Predictions of a model fitted to DFT (not simulated directly):

ML-DFT-r2SCAN run on titanium monohydride (No. 225) finished: estimated energy gap = 0.00 eV